# Output of a DFT surrogate for known or invented materials

| compound | space group | system | theory | result |
|---|---|---|---|---|
| Ag₂Al₂Se₃O | C2, No. 5 | 300 K | ML-r2SCAN | isotopically pure lattice thermal conductivity 0.66 W/(m K) |
| Ag₂In₂TeSe₃ | C2, No. 5 | - | ML-r2SCAN | mean lattice thermal conductivity with one isotope of each element at 300 K by the Boltzmann equation in r2SCAN 0.78 W/(m K) |
| Fr₂Mg₃Se₄ | Ibam, No. 72 | temperature: 300 | ML-r2SCAN | mean lattice thermal conductivity with one isotope of each element at 300 K by the Boltzmann equation in r2SCAN 0.98 W/(m K) |
| MgRe₂N₄ | Pbcn, No. 60 | 300 K | ML-r2SCAN | isotopically pure lattice thermal conductivity 29.6 W/(m K) |